Estimates, from a fitted model

Columns: ML-estimated band gap [eV]; ML-estimated ion-clamped dielectric constant
Bi₂Se₁.₅S₁.₅ | 0.75, 16
CuSc0.9Rh0.1O2 | 3.47, 5.2
Ba₂YAlTe₅ | 1.46, 6.7
PrCuVO₅ | 1.89, 4.5
CaZrSe₀.₂S₂.₈ | 1.98, 7.3
Mo₀.₀₅Ru₀.₉₅S₂ | 1.37, 13
Si0.4N0.6 | 5.14, 4.1
K₀.₇₈₄Cs₀.₀₁₆Fe₁.₆Se₂ | 0.59, 6.4
BiMnN₀.₆O₂.₄ | 1.58, 6.2
Co(NSnO)₂ | 1.67, 5.5
Co₀.₀₆Ni₀.₉₄TiO₃ | 2.47, 5.1
KHSe | 3.71, 3.1
Tl2NbCuSe4 | 1.64, 7.9
Cd₀.₇Ge₀.₃Se | 1.71, 8
La0.21Bi1.79S3 | 1.02, 13
As₄O₅ | 3.78, 3.7
AsSeI₀.₉₉Gd₀.₀₁ | 1.75, 9
TlV2BiSe6 (R-3) | 0.47, 13
Sm₂Hf₂O₇ | 4.97, 4.2
Lu₀.₁Tm₀.₉VO₄ | 3.72, 4.0
KAsIrO₅ | 1.22, 4.7
Ni₀.₂₅Zn₀.₇₅F₂ | 6.45, 2.2
CuGa₀.₆In₀.₄Se₂ | 1.32, 8.0
CuInSe₁.₉Te₀.₁ | 0.98, 8